Machine-learning estimates for real and hypothetical materials.

1. amorphous As56Ta31Al13 oxynitride with 35% N: ML-r2SCAN (remark: a learned potential made the glass) estimated gap with tail states 2.38 eV
2. amorphous Al15.5Y11.3Si7.6Ti3.4O62.2: ML-r2SCAN (remark: a learned potential made the glass) estimated gap with tail states 3.49 eV
3. amorphous N34Ga8As15Se43: ML-r²SCAN+D3 (remark: a learned potential made the glass) estimated gap without tail states 1.66 eV
4. amorphous Si25.4Al7.6Ta1.4O65.6: ML-HSE06 (remark: a learned potential made the glass) estimated gap with tail states 5.67 eV